Surrogate-model predictions

With surrogate r2SCAN, we obtain for Si-site Ag with an adjacent Si vacancy in fluorite-type CoSi2 a migration barrier of 1.84 eV. With ML-estimated HSE06, we obtain for Ge_Mg with a neighbouring V_Mg in charge state 0 in rock-salt MgO a rate-limiting migration barrier of 2.57 eV. Calculations on interstitial F atoms in the -1 charge state in Sc2O3 (bixbyite) with estimated HSE06 yield a diffusion barrier of 1.65 eV. With ML-r2SCAN, we obtain for migration of interstitial sulfur in ZrSiO4 [I41/amd] (zircon-type, charge +2) a rate-limiting migration barrier of 1.32 eV. Calculations on Hf interstitial carrying total charge +1 in zinc-blende ZnSe with ML-r2SCAN yield a migration energy of 1.23 eV. With estimated r2SCAN, we obtain for the La_B–V_B complex, q = -3 in BN (zinc-blende) a hopping barrier for long-range diffusion of 3.89 eV. Calculations on migration of interstitial argon in HfZrO4 [Pc] (ordered ferroelectric, charge 0) with surrogate HSE06 yield a rate-limiting migration barrier of 1.49 eV. With ML-HSE06, we obtain for the +2 state of mobile interstitial Se in silicon a rate-limiting migration barrier of 1.64 eV. With surrogate HSE06, we obtain for interstitial C diffusion in GaAs [F-43m] (zinc-blende, charge +2) a diffusion barrier of 1.1 eV. With ML-r2SCAN, we obtain for Sn on interstitial sites with charge 0 in YF3 [Pnma] (orthorhombic) an energy barrier for diffusion (excluding formation) of 0.71 eV. With ML-r2SCAN, we obtain for N-site Sc with an adjacent N vacancy in TaN [P-6m2] (WC-type) a migration energy of 4.68 eV. With ML-HSE06, we obtain for Si_i [+2] in HfO2 [Pca21] (polar orthorhombic) a migration barrier of 1.88 eV. Calculations on Ge(i) carrying total charge 0 in rutile TiO2 with ML-estimated r2SCAN yield a kinetic barrier to long-range diffusion of 0.89 eV. With surrogate r2SCAN, we obtain for interstitially diffusing I [+1] in BAs [F-43m] (zinc-blende) a migration energy of 1.73 eV. With ML-predicted HSE06, we obtain for mobile interstitial Hf in the +4 charge state in bixbyite Y2O3 a migration barrier of 2.04 eV. Calculations on Al on the Ru site paired with a Ru vacancy in Ru (hcp) with estimated r2SCAN yield an energy barrier for diffusion (excluding formation) of 2.12 eV.